Estimates from a network trained on simulations for known or invented materials

* Cd8As5I [I-4]: ML-hybrid DFT (HSE06) predicted band gap 0.53 eV